Estimated by a model fitted to DFT

1. PaIr3 (100) with a VB2 (10-11) overlayer: ML-r²SCAN+rVV10 ideal work of separation 4.28 J m-2